Estimates for ideal, clean interfaces

Q: What does ML-estimated r²SCAN+rVV10 give for a film of PrHg(110) on Ta4AlC3(0001)?
A: The work per unit area to separate the interface into two free surfaces is 2.8 J/m^2.

Task: estimate the ML-estimated r²SCAN+rVV10 result for a film of YCu5(11-21) on palladium(111).
Answer: work per unit area to separate the interface into two free surfaces 4.1 J/m^2

Q: What does ML-estimated r²SCAN+rVV10 give for a film of V3Ge(100) on lead chlorofluoride (001) (remark: this method failed a lab check: work of separation)?
A: The work per unit area to separate the interface into two free surfaces is 1.1 J/m^2.

Task: estimate the ML-estimated r²SCAN+rVV10 result for a film of tantalum diantimonide (001) on terbium phosphate (110) (remark: this method failed a lab check: work of separation).
Answer: work per unit area to separate the interface into two free surfaces 1.3 J/m^2

Task: estimate the ML-estimated r²SCAN+rVV10 result for P63/mmc La(0001) on Fm-3m LuN(100) (remark: this method failed a lab check: work of separation).
Answer: work per unit area to separate the interface into two free surfaces 1.5 J/m^2

Q: What does ML-estimated r²SCAN+rVV10 give for a film of tin(100) on lithium gallate (100) (remark: this method failed a lab check: a work of adhesion's change between two substrates)?
A: The reversible work per unit area to separate the interface into two free surfaces is 1.2 J/m^2.

Q: What does ML-estimated r²SCAN+rVV10 give for a film of monoclinic molybdenum dioxide (10-1) on cobalt(II,III) oxide (111) (remark: this method failed a lab check: work of separation)?
A: The work per unit area to separate the interface into two free surfaces is 1.3 J/m^2.

Task: estimate the ML-estimated r²SCAN+rVV10 result for a film of strontium(111) on β-gallia-structured alumina(100) (remark: this method failed a lab check: a work of adhesion's change between two substrates).
Answer: reversible work per unit area to separate the interface into two free surfaces 0.4 J/m^2